Learned estimates of DFT results (not simulated directly)

LiCl(100) [Fm-3m] grown on Bi2Se3(0001) [R-3m] by ML-r2SCAN+rVV10 with HSE06 band edges => valence offset (film less substrate) -2.1 eV
Fm-3m GeTe(100) on P41212 MgAs4(100) by ML-r2SCAN+rVV10 (remark: this method failed a lab check) => work of separation 0.5 J/m²
amorphous S58Ca42 oxide by ML-r²SCAN (remark: a learned potential made the glass) => formation energy -2.6 eV/atom
orthorhombic CaLuAgSe3(101) surface (Pnma) by ML-r²SCAN => ionization potential 5.3 eV
rhombohedral BiCu3Se3 (R-3), neutral V_Se, in the selenium-rich limit by ML-r2SCAN+rVV10 => formation energy 2.1 eV
orthorhombic CsRbPdSe2 (Imm2), Cs_i, growth conditions most conducive to defect formation by ML-r2SCAN+rVV10 with HSE06 band edges (remark: further charges may be stable) => formation energy with Fermi level in mid gap 2.5 eV
amorphous W52Ti17Si11B20 (at.%) by ML-r²SCAN (remark: a learned potential made the glass) => formation energy 0.0 eV/atom
Cu3Au(111)/orthorhombic perovskite-structured CaZrO3(001) stack by ML-r2SCAN+rVV10 with HSE06 band edges => electron barrier 2.1 eV
cubic NiBe4Al (F-43m) by ML-r²SCAN => plasma frequency 4.6 eV
Cu(100) [Fm-3m]/AlAs(110) [F-43m] stack, coincidence cell 2 by ML-r2SCAN+rVV10 (remark: this method failed a lab check) => work of separation 1.7 J/m²
Mn2Pd8Si (Immm), (110) surface by ML-RPBE => adsorption energy of COOH by RPBE -0.5 eV
B2MgO4 (I4/mmm) by ML-r²SCAN (remark: without LO-TO splitting) => highest zone-center phonon 1280 cm-1